In place of calculations or measurements, all entries below give a machine-learned model's estimate of what the named method would yield. Some random noise has been added.

What does ML-estimated r2SCAN+rVV10 give for the relaxed separation work (lower of the values for leaving the impurity on the film or on the substrate) of Cd(0001) on polar orthorhombic hafnia-type HfO2(110) with 5.5 atoms of Mg per square nanometre between them (remark: this method failed a lab check: a work of adhesion's change between two substrates)? 1.7 J/m^2.
Property: segregation energy per atom (most stable interface position minus a position inside the semiconductor); system: the In/Si(110) heterointerface hosting an interstitial Al atom (remark: an idealized interface); ML-estimated r²SCAN value: about -2.23 eV.
The ML-estimated r²SCAN number for the relaxed work of separation (cost per unit area of detaching the film, with the impurity on the more favourable face) of Nb(110) deposited over Mn at a dose of 1.4e15 cm^-2 on Ta2C(01-11) (remark: not checked against measurements) is 5.02 J/m^2.
The short answer is that the ML-estimated HSE06 binding energy (neutral pair from neutral constituents, energy released on pairing) for the complex formed by a substitutional Be impurity at the Sn site and a Sn vacancy defect in rutile SnO2 (P4_2/mnm) is 2.02 eV.
Turning to Zn substituting for Si at the buried interface of EuSi2-covered SiGe(001) (remark: an idealized interface), the ML-estimated r²SCAN interfacial dopant segregation energy amounts to about -0.5 eV.
For the best-site segregation energy (interface minus semiconductor interior) of substitutional Ga on the Si site located at the Si(001)/Y5Ge3 (Mn5Si3 type) boundary (remark: an idealized interface), ML-estimated r²SCAN yields about -2.0 eV.
ML-estimated r²SCAN predicts the bulk-to-interface segregation energy for the C_Si substitutional defect where Lu meets Si(111) (remark: an idealized interface) to be -0.5 eV.
Property: binding energy E$_{b}$ (positive = bound) for neutral pair from neutral constituents; system: a pair made of a vanadium interstitial defect and substitutional Bi in diamond-cubic Ge (Fd$\bar{3}$m, cubic); ML-estimated HSE06 value: 0.50 eV.
ML-estimated HSE06 E_bind (neutral pair from neutral constituents, energy released on pairing) for B_Si-Ta_Si in β-Si3N4 (P63/m, hexagonal): 4.4 eV.
Going by ML-estimated r2SCAN+rVV10, the relaxed separation work for the In(101)/TaN-terminated Ta2N(-12-11) interface with 1.09 ML of C (remark: this method has passed no lab check, and failed one on pairs that react) should be 1.02 J/m^2.
